Machine-learning estimates for materials that may not exist:

With ML-r2SCAN, we obtain for CaAg3Ga2 (space group No. 12) a maximum plasma frequency of 5.15 eV. Calculations on Sr2Bi4Se (space group No. 69) with ML-r2SCAN+rVV10 yield a maximum plasma frequency of 5.58 eV. With ML-r2SCAN, we obtain for Ta4Mn3FeNi4Ru4 (space group No. 132) a maximum plasma frequency of 3.25 eV. With ML-r2SCAN, we obtain for Ta11InSi24 (space group No. 47) a maximum plasma frequency of 3.37 eV. Calculations on Ta3Ni (space group P4/mmm) with ML-r2SCAN yield a maximum plasma frequency of 5.70 eV. Calculations on Ni2Rh5Ir3 (space group No. 12) with ML-r2SCAN yield a maximum plasma frequency of 4.87 eV. With ML-r2SCAN, we obtain for CoTaN2 (space group No. 166) a maximum plasma frequency of 4.62 eV. Calculations on Sr6Ir2Pt (space group Pmmn) with ML-r2SCAN yield a maximum plasma frequency of 2.09 eV. Calculations on DySbAsO (space group P4/nmm) with ML-r2SCAN yield a maximum plasma frequency of 5.98 eV. With ML-r2SCAN+rVV10, we obtain for CuGaGeP3 (space group No. 2) a maximum plasma frequency of 3.50 eV. With ML-r2SCAN, we obtain for EuGd2Tl3As3O3 (space group R3m) a maximum plasma frequency of 1.46 eV. Calculations on Pd2PtB (space group No. 44) with ML-r2SCAN yield a maximum plasma frequency of 6.20 eV. Calculations on SrZnNiBi2 (space group No. 11) with ML-r2SCAN+rVV10 yield a maximum plasma frequency of 4.21 eV. Calculations on Ca2MoRu3 (space group No. 194) with ML-r2SCAN yield a maximum plasma frequency of 5.08 eV. With ML-r2SCAN, we obtain for Sc2ZnIn2 (space group No. 38) a maximum plasma frequency of 4.67 eV. With ML-r2SCAN, we obtain for Ta5Mn (space group No. 12) a maximum plasma frequency of 6.86 eV.